Estimates for ideal, clean interfaces

With surrogate r2SCAN+rVV10, we obtain for the ScRh3 (100) [Pm-3m]/zinc germanium arsenide (100) [I-42d] interface (remark: this method failed a lab check: work of separation) a work of separation of 3.16 J/m².
Calculations on the trimolybdenum silicide (111) [Pm-3n]/sodium yttrium sulfide (0001) [R-3m] interface with surrogate r2SCAN+rVV10 (remark: this method failed a lab check: work of separation) yield a work of separation of 1.16 J/m².
With surrogate r2SCAN+rVV10, we obtain for calcium oxide (001) (rock salt structure) covered by silver (111) (remark: this method failed a lab check: a work of adhesion's change between two substrates) a work of separation of 0.73 J/m².
Calculations on the SrGeTeO6 (11-22) [P312]/magnesium silicide (111) [Fm-3m] interface with surrogate r2SCAN+rVV10 yield a work of separation of 2.05 J/m².